Output of a DFT surrogate for materials that may not exist (not calculations).

* intermetallic CaPdSn4 (Pmma, orthorhombic), (2 1 1) facet: ML-r²SCAN surface energy 0.54 J/m²
* TiSSe (P3m1, trigonal), (0001) facet: ML-r²SCAN+D4 surface energy 0.13 J/m²